Learned estimates of DFT results

Calculations on HfS2 monolayer contacted by IrTe2 with ML-r²SCAN+rVV10 with HSE06 band edges (remark: this method failed a lab check) yield a Schottky barrier Φn of 0.31 eV.

With ML-DFT-r2SCAN, we obtain for TmTi30C31 (space group R-3) a G of 187 GPa.

Calculations on amorphous AlCaTaSiOx (Al:Ca:Ta:Si = 37:26:20:17) with an ML model of a learned potential yield a density of 4.18 g/cc.

With an ML model of a dielectric-dependent hybrid + spin-orbit coupling, we obtain for the BaTiO3–BiSc0.75In0.25O3 heterointerface on a (001) SrTiO3 substrate (remark: this method failed a lab check) a CBO (BiSc0.75In0.25O3 relative to BaTiO3) of 1.11 eV.

With ML-r²SCAN+rVV10 with HSE06 band edges, we obtain for a substitutional Cl impurity at the S site (Cl_S) in TiBa3S5 (space group #140) (remark: further charges may be stable) a transition level ε(0/+) measured from the VBM of 2.07 eV.

With ML-r²SCAN+rVV10, we obtain for amorphous Ta46W42Nb12 oxide (remark: a learned potential made the glass) a density of 5.96 g/cc.

With ML-DFT-r2SCAN, we obtain for Sc6W2C(2 0 1) (space group #47) a work function Φ of 3.33 eV.

With ML-DFT-HSE06, we obtain for C15H12Br2O3(1 0 0) (space group #2) (from the bulk band edges) an E_vac − E_VBM of 6.02 eV.